formula & space group & system & functional & remark & result \\
\hline
amorphous Al0.9Sr0.1O1.55 on 4H-SiC & - & - & ML-r2SCAN with hybrid band edges & a learned potential made the glass; this method failed a lab check & conduction band offset E$_c$(Al$_{0.9}$Sr$_{0.1}$O$_{1.55}$) − E$_c$(4H-SiC) 0.9 eV \\
Sc$_4$As$_3$S & No. 139 & - & ML-r2SCAN & - & shear modulus G 67 GPa \\
Na$_2$NbO$_3$ & No. 167 & - & ML-r2SCAN & - & predicted VBM–CBM gap 0.0 eV \\
Cu(100) (Fm-3m)/ScN(100) (Fm-3m) interface & - & - & ML-r2SCAN+rVV10 & this method failed a lab check & work of separation (WoS) 1.7 J m⁻² \\
HfNiRhCu & No. 47 & neutral Hf vacancy (VHf), Hf-rich & ML-r2SCAN & - & defect formation energy 3.7 eV \\
TiV$_5$B$_8$ & No. 115 & (001) face & ML-RPBE & - & O adsorption energy (RPBE) -1.9 eV \\
Sr$_2$K$_2$ZnO$_2$S$_2$ & No. 139 & neutral Sr vacancy (VSr), Sr-rich & ML-r2SCAN & - & defect formation energy 6.8 eV \\
CdSe(110) (F-43m)/SrGeTeO$_6$(11-22) (P312) interface, coincidence cell 2 & - & - & ML-r2SCAN+rVV10 with HSE06 band edges & - & valence band offset E$_v$(CdSe) − E$_v$(SrGeTeO$_6$) 2.7 eV \\
Sn$_2$Al$_3$ & No. 139 & - & ML-r2SCAN & - & bulk modulus B$_0$ 65 GPa \\
PtAl(110) (P2$_1$3)/HfRu(110) (Pm-3m) interface & - & - & ML-r2SCAN+rVV10 & this method failed a lab check & work of separation (WoS) 4.0 J m⁻² \\
Zn(0001)/monazite-type LaPO$_4$(001) & - & - & ML-r2SCAN+rVV10 with HSE06 band edges & - & n-type Schottky barrier height 3.0 eV \\
InAlO$_3$ & No. 160 & substitutional Mg on the Al site (MgAl) & an ML model of the study of a defect (r2SCAN, against HSE06's band edges) & further charges may be stable & formation energy of the defect with the Fermi level at mid-gap, under growth conditions that favour it 0.6 eV \\
Ta$_2$SN$_2$O & No. 198 & - & ML-r2SCAN+rVV10 & - & formation energy from the elements -1.7 eV/atom \\
Zr$_4$Nb$_3$Zn$_4$Ni$_2$B$_2$ & No. 10 & - & ML-r2SCAN & - & plasma frequency ω$_p$ 2.3 eV \\
Ta3C4 & I4/mmm & (116) surface & ML-r2SCAN & - & WF 4.0 eV \\
LaEu$_2$AlAu$_2$ & No. 62 & - & ML-r2SCAN & - & predicted VBM–CBM gap 0.0 eV \\
crystalline Mo$_3$Ru gate electrode on a-ZrO$_2$ & - & - & ML-r2SCAN & a learned potential made the glass; this method failed a lab check & Φ$_m$,eff 4.1 eV \\
Zn17Ga4Ni12 & P1 & (1-11) surface & ML-RPBE & - & energy of adsorption of OH (GGA-RPBE) -0.2 eV \\
Ca2FeCuC & P4/mmm & - & ML-r2SCAN & - & shear modulus G 42 GPa \\
IrMg$_8$Ta$_2$ & No. 12 & - & ML-r2SCAN & - & formation energy from the elements 0.0 eV/atom \\
Gd3MgNbMoPtO13 & I41/amd & Pt migration by the vacancy mechanism, charge: 2, path: the easiest & ML-HSE06 on a learned potential's paths & - & migration energy barrier 2.7 eV \\
InGaP$_2$(112) (P-4m2) [zincblende (110)]/InGaP$_2$(100) (P-4m2) [zincblende (110)] interface & - & - & ML-r2SCAN+rVV10 with HSE06 band edges & - & valence band offset E$_v$(film) − E$_v$(substrate) 0.0 eV \\
Sr2Ir3Al9 & C2/c & (100) surface & ML-r2SCAN+rVV10 & - & γ$_{surf}$ 1.4 J m⁻² \\
LiNdO$_2$ & No. 14 & (10-2) face & ML-r2SCAN & 4f levels left out & IP 4.7 eV \\